Estimated by a model fitted to DFT

| Crystal | Symmetry | System | Method | Result |
|---|---|---|---|---|
| zircon-type HfSiO4 | - | C at a Si site paired with La substituting for Hf | ML-HSE06 | pair binding energy at total charge -3 -0.14 eV |
| ferroelectric orthorhombic HfO2 | - | Na_Hf-Sn_Hf complex | ML-estimated HSE06 | binding energy (positive if they attract) (Na_Hf(-3) + Sn_Hf(0) → Na_Hf–Sn_Hf(-3)) 0.2 eV |
| alpha-quartz SiO2 | P3221 | S on O's site next to Y on Si's site | ML-estimated HSE06 | binding energy associated with S_O(+1) + Y_Si(+2) → S_O–Y_Si(+3) 4.07 eV |
| Hf0.5Zr0.5O2 in hafnia's polar orthorhombic form, with Hf and Zr in alternate (001) planes | - | calcium atom occupying a hafnium site next to substitutional silicon on the oxygen sublattice | ML-HSE06 | reaction energy gain for Ca_Hf(-2) + Si_O(+6) → Ca_Hf–Si_O(+4) 2.87 eV |